Surrogate-model predictions for known or invented materials:

Calculations on Na2Nb2Se3S (P3m1) with ML-r2SCAN meta-GGA yield a hole effective mass m_h* in the (001) plane of 0.8 m_0.
Calculations on Na2AlPt2S6 (sodium aluminum platinum sulfide) (C2/m) with ML-r2SCAN meta-GGA yield a Poisson's ratio of 0.28.
With ML-r2SCAN meta-GGA, we obtain for In4Ga6Si6GePd (P4mm) a daylight transmittance of a 10 nm film of 11 %.
With ML-r2SCAN meta-GGA, we obtain for Ni4SnSe8 (F-43m) a reflectance at 633 nm of 46 %.